Properties predicted by machine learning for known or invented materials (not simulated directly)

We ran ML-r2SCAN on monoclinic Y$_{2}$CaBi$_{2}$ (No. 15) and found that its Debye temperature is 214 K.